Estimates, from a fitted model

# ML-estimated thermal conductivity [W/(m K)]; ML-estimated shear modulus [GPa]; ML-estimated Debye temperature [K]; ML-estimated bulk modulus B [gigapascals]
Er$_{2}$Se$_{2}$O is 2.0 40.1 252 87
SbBr5 (P21/c) is 0.77 4.44 108 7.7
Ga$_{5}$Fe$_{3}$O$_{12}$ is 7.4 81 582 199
Tl$_{5}$GaTe$_{2}$Sn$_{2}$S$_{6}$ is 0.34 10.6 146 23.8
rubidium calcium chloride (RbCaCl$_{3}$) is 1.6 12.5 230 23.7
cubic Cd$_{0.71}$Be$_{0.29}$Te (No. 216) is 2.1 18.3 185 47.4
Cu$_{0.9}$Co$_{0.1}$O is 3.9 38.5 355 127
orthorhombic BeAl$_{1.99}$Cr$_{0.01}$O$_{4}$ (No. 62) is 30 163 1058 247
monoclinic H$_{2}$MoP$_{2}$O$_{9}$ (No. 15) is 2.6 18.5 344 24.1
MgSnAs2 is 5.6 23.6 265 54
rhombohedral Nb$_{3}$SnCr (No. 148) is 4.5 68 316 171
SnBaS$_{3}$ is 1.0 27.6 269 53
Sr$_{0.999}$Pr$_{0.001}$MoO$_{4}$ is 3.6 35.0 357 70
TmLiSe$_{2}$ is 2.5 28.8 249 45.4
tetragonal Nb$_{4.77}$Te$_{3.9}$S$_{0.1}$ (No. 87) is 4.3 42.6 254 85
Ga$_{2}$TiS$_{4}$ is 2.3 23.3 292 41.1
LaSr$_{0.4}$Ba$_{0.6}$NiO$_{4}$ is 3.4 60 365 122
AsNiP is 9 69 425 121
ErCa$_{3}$BaB$_{3}$O$_{10}$ is 1.8 43.3 444 98
tetragonal BiLi$_{9}$Te$_{6}$ (No. 140) is 0.9 14.1 206 26.4
Ca4.94Nd0.06P3O12F is 2.0 44.1 550 96
KSbMg3Si2P4 is 2.6 25.5 322 47.6
KCaZr2ReO9 is 1.8 52 426 100
PrSbS$_{2}$O is 1.7 29.5 250 60